Estimates for ideal, clean interfaces

Compound & Functional & Remark & Work of separation [J/m²] \\
\hline
MgS (100) grown on NbRuSb (110) & ML-estimated r2SCAN+rVV10 & - & 1.1 \\
PtSn2 (110) grown on Nb3Sn (110) & ML-estimated r2SCAN+rVV10 & - & 3 \\
LaGa2 (0001) grown on RbSmO2 (0001) & ML-estimated r2SCAN+rVV10 & this method failed a lab check: work of separation & 0.7 \\
Cr3C2 (100) grown on MnPd (001) & ML-estimated r2SCAN+rVV10 & - & 4.5 \\